Surrogate-model predictions

formula & method & W$_{sep}$ [J/m²] \\
\hline
antifluorite Na$_{2}$Te(110)/NaCl-type KI(100) & ML-r2SCAN+rVV10 & 0.33 \\